Estimates, from a fitted model

For each compound: ML-estimated elastic constant C44 [GPa]; ML-estimated volume per atom [Å³]; ML-estimated heat of formation [eV/atom]; ML-estimated Young's modulus [GPa]
CaP = 35.7 24.3 -1.23 83
CeRh5 (P6/mmm) = 82 16.71 -0.35 204
CoCl = 10.3 18.67 -0.71 37.9
Na<sub>2</sub>HfTeO<sub>6</sub> = 92 11.85 -2.33 215
Ta<sub>0.99</sub>Ru<sub>1.01</sub> = 78 15.77 -0.34 211
In0.97Hg0.03 = 7.3 26.1 -0.03 19.8
Ga<sub>0.3</sub>In<sub>1.7</sub>Se<sub>3</sub> = 16.0 27.8 -0.67 41.1
ScBr<sub>3</sub> = 6.5 30.5 -1.99 25.9
La<sub>3</sub>CaGa<sub>5</sub>O<sub>14</sub> = 60 12.85 -2.93 144
MnI (F-43m, No. 216) = 12.4 30.6 -0.50 26.8
Rh<sub>0.97</sub>Ni<sub>0.03</sub> = 176 13.75 0.02 354
Tm<sub>2</sub>Ni<sub>2</sub>Ge = 44.9 17.71 -0.71 114
Fe1.33Ni2.67 = 113 11.31 -0.08 208
Ti(WO4)2 = 28.7 16.56 -2.46 90
Cd<sub>2</sub>Ag<sub>2</sub>Te<sub>2</sub>Se = 14.2 27.6 -0.35 36.2
Cs<sub>0.75</sub>MgAu<sub>0.25</sub> = 4.93 40.6 -0.12 16.8
Zr<sub>2</sub>C<sub>0.85</sub>Ru<sub>0.15</sub> = 75 17.33 -0.73 191
Mn<sub>0.96</sub>Cd<sub>0.05</sub>Ga<sub>0.12</sub>Pt<sub>1.87</sub> = 109 14.86 -0.46 222
Yb<sub>0.75</sub>Ca<sub>0.25</sub>Al<sub>3</sub> = 57 20.0 -0.34 114
Tb<sub>2</sub>Ti<sub>1.92</sub>V<sub>0.08</sub>O<sub>7</sub> = 96 11.78 -3.62 254
Nb<sub>0.88</sub>Mo<sub>0.12</sub> = 23.3 17.73 -0.05 99
YbRu<sub>2</sub>Co<sub>2</sub> (I4/mmm, No. 139) = 66 14.82 -0.13 150
Fe<sub>2.925</sub>Ca<sub>0.081</sub>Mg<sub>0.069</sub>Al<sub>1.9</sub>Si<sub>2.7</sub>Ge<sub>0.3</sub>O<sub>12</sub> = 92 9.63 -2.70 233
Sr<sub>3</sub>N (P6<sub>3</sub>/mcm, No. 193) = 1.41 36.8 -0.51 18.5